Estimated by a model fitted to DFT

polar orthorhombic HfO2, Lu occupying one Hf site as a nearest neighbour of Zr substituting for Hf; ML-estimated HSE06 (remark: shallow levels aren't counted); 0/-1 level, VBM-referenced 0.56 eV